Estimates for ideal, clean interfaces

Im-3m Na(111) on Fmmm Cs2P3(001) was studied in ML-estimated r2SCAN+rVV10 (remark: this method failed a lab check: work of separation), where its work of separation equals 0.28 J/m². Within ML-estimated r2SCAN+rVV10, Ir4Si5(001) (P21/m) with a Bi(0001) (R-3m) overlayer is found to have a work of separation of 1.08 J/m². Within ML-estimated r2SCAN+rVV10, P42/mnm TaO2(100) on P-3m1 Sb2Te(0001) is found to have a work of separation of 0.25 J/m². Within ML-estimated r2SCAN+rVV10, Te(10-10) (P3121) with a NdSe(100) (Fm-3m) overlayer (remark: this method failed a lab check: work of separation) is found to have a work of separation of 1.11 J/m².